Q: What does ML-r2SCAN give for BaSb2C2O7 in R32 (at 300 K)?
A: The isotopically pure lattice thermal conductivity is 0.9 W/(m K).

Task: estimate the ML-r2SCAN result for PdAsF6 in P2_12_12_1.
Answer: formation energy -1.9 eV/atom

Q: What does ML-RPBE give for the (01-12) surface of La3N2 in R-3m?
A: The adsorption energy of H by RPBE is -0.8 eV.

Task: estimate the ML-r2SCAN+rVV10 with HSE06 band edges result for a Cu self-interstitial in Ba2HoInCu2S6 in P2_1/c (in the growth that favours it most) (remark: further charges may be stable).
Answer: formation energy with Fermi level in mid gap 0.9 eV